Surrogate-model predictions for real and hypothetical materials (not calculations)

ML-r²SCAN predicts that the (101) surface of Sm2Pd5Ag5 (Pmmm) has a workfunction of 4.12 eV.